Compound	Space group	System	Theory	Remark	Result
RbNaCuP	Pmmn, no. 59	sodium antisite on the phosphorus site (Na_P)	ML-r2SCAN with HSE06 band edges	further charges may be stable	charge-state transition level (0/1-) referenced to the VBM 1.11 eV
amorphous B38Si34Zr16Ta12 oxide	-	-	ML-r2SCAN with HSE06's shift	a learned potential made the glass; this method failed a lab check	predicted Eg (Tauc) 5.53 eV
Mo₆Os₄S₁₅O₅	R3m, no. 160	-	ML-r²SCAN	-	r2SCAN electronic dielectric constant 11.3
gallium trichloride	P6₃mc, no. 186	-	ML-r2SCAN+rVV10	-	average lattice thermal conductivity κL at 300 K without isotope scattering (Boltzmann transport equation, r2SCAN) 1.53 W/(m·K)
MgBe3ZnSe5	P-1	-	ML-r2SCAN+rVV10	-	conduction-band effective mass 0.42 m_0
BaAl₂Sb₂O₇	R32, no. 155	vacancy on the oxygen sublattice (V_O)	ML-HSE	further charges may be stable	charge-state transition level (0/1-) referenced to the VBM 4.34 eV
Pmc21 AlGaN2(100) [wurtzite (11-20)] on Fm-3m ZrO2(110)	-	-	ML-r2SCAN+rVV10	this method failed a lab check	ideal work of separation (W_sep) 2.05 J/m²
LiIn₃AlP₃TeS	Imm2, no. 44	temperature: 300	ML-r2SCAN+rVV10	-	average lattice thermal conductivity κL at 300 K without isotope scattering (Boltzmann transport equation, r2SCAN) 11.1 W/(m·K)
amorphous Ga₇Si₂₁Te₁₅Se₅₇ (at.%)	-	-	ML-HSE	a learned potential made the glass	predicted band gap (tail states excluded) 2.18 eV
Fm-3m InTe(110) on Immm Na2PtO2(001)	-	-	ML-r2SCAN+rVV10	this method failed a lab check	ideal work of separation (W_sep) 0.46 J/m²
single-layer GeSe in contact with Os(0001)	-	-	ML-r2SCAN+rVV10	-	ideal work of separation (unrelaxed) 2.48 J/m²
CsAgCuBr₄	P2₁/m, no. 11	-	ML-r2SCAN+rVV10	-	hole effective mass mh* 1.50 m_0
Ba₂Ca(BO₃)₂	C2/m, no. 12	calcium antisite on the barium site (Ca_Ba), at the chemical potential limit most favorable to the defect	ML-r2SCAN with HSE06 band edges	further charges may be stable	E_form (EF at midgap) 0.61 eV
WGe₂ on Ge(001)	-	-	ML-r2SCAN with HSE06 band edges	this method failed a lab check	n-type Schottky barrier height 0.63 eV
Bi2MnHfS6	P21/c	-	ML-r2SCAN+rVV10	-	conduction-band effective mass 0.79 m_0
RbScSe₂	R3̄m, no. 166	absolute temperature 300 K	ML-r2SCAN+rVV10	-	isotopically pure κph 3.8 W/(m·K)